trigonal Hf2S (dihafnium sulfide) in P-31m, #162 / ML-r2SCAN meta-GGA (remark: without LO-TO splitting) / top zone-centre optical mode: 335 cm^-1
rhombohedral Fe10Co11Ru2 in R-3m, #166 / ML-r2SCAN meta-GGA (remark: without LO-TO splitting) / top zone-centre optical mode: 310 cm^-1
tetragonal Pd2VO5 in I-4c2, #120 / ML-r2SCAN+U (remark: without LO-TO splitting) / top zone-centre optical mode: 833 cm^-1
orthorhombic BiSb3Au4N8 in Fmmm, #69 / ML-r2SCAN meta-GGA (remark: without LO-TO splitting) / top zone-centre optical mode: 895 cm^-1
cubic La2U2O7 in Fd-3m, #227 / ML-PBEsol+U (remark: without LO-TO splitting) / top zone-centre optical mode: 607 cm^-1
monoclinic GePoO4 in P2/c, #13 / ML-r2SCANh (remark: without LO-TO splitting) / top zone-centre optical mode: 735 cm^-1
monoclinic ordered LiGaTe1.5Se0.5 in C2, #5 / ML-r2SCAN+rVV10 (remark: without LO-TO splitting) / top zone-centre optical mode: 335 cm^-1
triclinic Rb4TeO5 in P-1, #2 / ML-r2SCAN meta-GGA (remark: without LO-TO splitting) / top zone-centre optical mode: 659 cm^-1